Estimated by a model fitted to DFT

- hexagonal BN, Ru diffusing interstitially, charge state 0: ML-predicted hybrid DFT (HSE06) migration barrier 0.37 eV
- orthorhombic Si<sub>2</sub>N<sub>2</sub>O, migration of the Cl<sub>N</sub>–V<sub>N</sub> pair, charge state +3: ML-hybrid DFT (HSE06) migration barrier 4.63 eV